Machine-learning estimates, not calculations

4H-SiC, nearest-neighbor pair of an extra, interstitial O atom and substitutional La on the Si sublattice by ML-HSE06 => complex binding energy with E_F at mid-gap 0.77 eV
zircon, ZrSiO4, C_O substitutional defect and one Sr atom in place of a host Si atom side by side by surrogate HSE06 => pair binding energy at total charge -2 0.83 eV
monoclinic HfO2, Ag on Hf's site next to interstitial O by surrogate HSE06 => binding energy (positive if they attract) (Ag_Hf(-1) + O_i(0) → Ag_Hf–O_i(-1)) 1.11 eV
zinc-blende GaP, interstitial Mn atom directly beside Cr at an interstitial site by ML-estimated HSE06 => binding energy at E_F = mid-gap 0.75 eV
romarchite (SnO), substitutional Sr on the Sn sublattice beside F in place of one O atom by estimated HSE06 => binding energy evaluated at mid-gap 0.17 eV
α-quartz SiO2, complex of a Fe atom occupying a Si site and substitutional P on the Si sublattice by ML-estimated HSE06 => neutral complex dissociation energy 5.52 eV
bixbyite In2O3, nearest-neighbour pair of Y occupying one In site and Hf occupying one In site by ML-estimated HSE06 => binding energy (positive if they attract) (Hf_In(+1) + Y_In(0) → Hf_In–Y_In(+1)) 0.07 eV
wurtzite GaN, one Re atom in place of a host Ga atom and Zn at a site normally held by Ga side by side by estimated HSE06 => equilibrium binding energy at the valence band's top 1.06 eV